A fitted model's guesses for real and hypothetical materials (not calculations).

Calculations on InGaAl2Cl8 (space group P-3m1) with ML-r2SCAN+rVV10 yield a predicted E$_g$ of 4.18 eV. With ML-r2SCAN, from the Fermi surface, we obtain for Ag2VGe (space group Fm-3m) a mean intraband plasma frequency of 3.14 eV. With ML-PBEsol, we obtain for Ca2MgTeS2 (space group P-1) an incompressibility of 50.2 GPa. Calculations on LiHfHN$_2$ (space group P1) with ML-r2SCANh yield a ΔE$_f$ of -1.16 eV per atom. With ML-r2SCAN, we obtain for the silver magnesium oxide Ag$_2$MgO$_4$ (space group I4$_1$/amd) an ion-clamped dielectric constant (r²SCAN) of 6.18. Calculations on silver niobate/KTa$_{0.75}$Sb$_{0.25}$O$_3$ on GdScO$_3$(001) with an ML model of a dielectric-dependent hybrid + SOC (remark: this method failed a lab check) yield a VBO (AgNbO$_3$ − KTa$_{0.75}$Sb$_{0.25}$O$_3$) of 1.11 eV. With ML-r2SCAN and HSE06, we obtain for the strontium zinc copper oxide SrZn$_2$CuO$_4$ (space group P2$_1$/c) an electronic part of the relative permittivity (ε$_{el}$) of 4.01. Calculations on BaTa2S6 (space group C2/m) with ML-r2SCAN+rVV10 yield a shear modulus of 17.1 GPa. Calculations on TcO$_2$F (space group Imma) with ML-r2SCAN yield a ΔE$_f$ of -1.81 eV per atom. With ML-r2SCAN, we obtain for the (20-1) surface of strontium sodium cobalt nitride SrNaCoN$_2$ (space group C2/m) a VBM depth below vacuum of 2.12 eV. Calculations on La$_2$GeI$_2$ (0001) (R-3m) covered by LaCu$_2$ (10-10) (P6/mmm) with ML-r2SCAN+rVV10 with HSE06 band edges (remark: this method failed a lab check) yield an electron barrier height of -0.09 eV. Calculations on the (201) surface of MgTi2Pt3 (space group Cmmm) with ML-r2SCAN yield an E$_{surf}$ of 1.66 J/m². Calculations on Sc$_4$Ge$_3$O$_{12}$ (space group P-1) with ML-r2SCAN yield an electron effective mass of 1.24 m_e. With ML-r2SCAN+U, we obtain for Co and W on each other's sites in Sr2CoWO6 (space group I4mm) (charge: 0) a site-exchange energy for two neighboring atoms of 2.77 eV. Calculations on Zn$_{0.0625}$Cd$_{0.9375}$Se/Hg$_{0.4375}$Cd$_{0.125}$Mg$_{0.4375}$Se on ZnTe(001) with ML-HSE06 + SOC (remark: this method failed a lab check) yield a CBO (Hg$_{0.4375}$Cd$_{0.125}$Mg$_{0.4375}$Se − Zn$_{0.0625}$Cd$_{0.9375}$Se) of -0.10 eV. With ML-r2SCAN, we obtain for Co3Si2B9Mo3W4 (space group P-6m2) a ΔE$_f$ of -0.35 eV per atom. With ML-HSE06, we obtain for the potassium mercury bismuth sulfide KHgBiS$_3$ (space group C2/c) an electronic part of the relative permittivity (ε$_{el}$) of 6.40. Calculations on Fm-3m HoAs(100) on P4/nmm LaCuOSe(101) with ML-r2SCAN+rVV10 with HSE06 band edges (remark: this method failed a lab check; 4f levels left out) yield an electron barrier height of 1.54 eV. Calculations on SrAuNi intermetallic (space group P6$_3$/mmc) with ML-r2SCAN+rVV10 yield a free-carrier plasma frequency of 3.72 eV. With ML-r2SCAN, we obtain for a film of IrGe on InGaAs$_2$ (001) an interface energy of 0.97 J/m². With ML-HSE06, we obtain for the (100) surface of Cd$_4$Al$_6$O$_{12}$S (space group I-43m) (from the bulk band edges) a VBM depth below vacuum of 8.65 eV. Calculations on the (110) surface of Pr$_4$Tl$_9$Cd$_3$ intermetallic (space group I4$_1$md) with ML-PBEsol yield a vacuum work function of 3.74 eV. With ML-HSE06 + SOC, we obtain for In$_{0.3125}$Ga$_{0.6875}$Sb/In$_{0.875}$Al$_{0.125}$As$_{0.75}$Sb$_{0.25}$ on AlSb(110) (remark: this method failed a lab check) a VBO (In$_{0.3125}$Ga$_{0.6875}$Sb − In$_{0.875}$Al$_{0.125}$As$_{0.75}$Sb$_{0.25}$) of 0.51 eV. Calculations on the (100) surface of tantalum molybdenum nitride Ta$_3$Mo$_3$N$_4$ (space group P4mm) with ML-r2SCAN+rVV10 yield an E$_{surf}$ of 2.87 J/m².